Surrogate-model predictions

## F3Y (Pnma, no. 62), interstitial Ga (Ga_i) diffusion, orthorhombic, q=+1
ML-DFT (r2SCAN) results
migration barrier: 1.23 eV

## HfO2 (P21/c), Al migration by the interstitial mechanism, monoclinic, charge +1
ML-estimated hybrid DFT (HSE06) results
migration barrier: 2.71 eV

## TeZn (F-43m, no. 216), interstitial Sn (Sn_i) diffusion, zinc-blende, q=0
ML-DFT (r2SCAN) results
migration barrier: 0.79 eV

## O2Zr (P4_2/nmc, no. 137), interstitial Mo (Mo_i) diffusion, tetragonal, q=+2
surrogate DFT (r2SCAN) results
migration barrier: 2.2 eV

## Al2O3 (C2/m), Cd migration by the vacancy mechanism, θ-phase, on Al's site, paired with a vacancy of Al, charge -4
estimated DFT (r2SCAN) results
migration barrier: 2.39 eV

## Se2W (P6_3/mmc, no. 194), interstitial Sn (Sn_i) diffusion, bulk 2H, q=0
ML-predicted DFT (r2SCAN) results
migration barrier: 1.14 eV

## O2Sn (P4_2/mnm, no. 136), interstitial Ge (Ge_i) diffusion, rutile, q=+4
ML-estimated hybrid DFT (HSE06) results
migration barrier: 0.52 eV

## BeO (P63mc), Sb migration by the interstitial mechanism, wurtzite, charge -1
ML-estimated DFT (r2SCAN) results
migration barrier: 1.5 eV

## Cu2O (Pn-3m, no. 224), interstitial K (K_i) diffusion, cuprite, q=+1
ML-predicted DFT (r2SCAN) results
migration barrier: 0.23 eV

## O3Y2 (Ia-3, no. 206), interstitial Nb (Nb_i) diffusion, bixbyite, q=+5
ML-hybrid DFT (HSE06) results
migration barrier: 2.33 eV

## Si (Fd-3m), Hf migration by the interstitial mechanism, diamond-cubic, charge +2
ML-hybrid DFT (HSE06) results
migration barrier: 1.92 eV

## Al5O12Y3 (Ia-3d, no. 230), interstitial vanadium diffusion, garnet, q=+3
ML-estimated DFT (r2SCAN) results
migration barrier: 1.12 eV